Output of a DFT surrogate for materials that may not exist

Formula; Symmetry; Case; Method; Remark; Result
TaTe5Y2; Pnma; -; ML-r2SCAN, from the Fermi surface; -; mean intraband plasma frequency 1.4 eV
AlO4V; I-4; -; ML-r²SCAN; -; static relative permittivity 4.4
AuNi4Si2SnSr3; I4/mcm; -; ML-r²SCAN; -; ħω_p 3.5 eV
Cmcm Y3Ge4(001) on P-3m1 CaMg2Bi2(0001); -; -; ML-r2SCAN+rVV10 with HSE06 band edges; this method failed a lab check; n-type barrier height 0.7 eV
F6Fe2Ni4O3; Cc; -; ML-r2SCAN+U; -; m_h 30 m_e
Ga4In2S9; P-4n2; In vacancy (V_In); ML-HSE06; further charges may be stable; (+1/0) donor level above the valence band 0.8 eV
Mg4Si3W (112); I4/mcm; -; ML-r²SCAN; -; vacuum work function 3.7 eV
junction between SrZr0.5Sn0.5O3 and LaSc0.5In0.5O3, strained to SrTiO3 (001); -; -; an ML model of a dielectric-dependent hybrid + spin-orbit coupling; this method failed a lab check; valence band discontinuity ΔE_v (positive if higher in SrZr0.5Sn0.5O3) -0.7 eV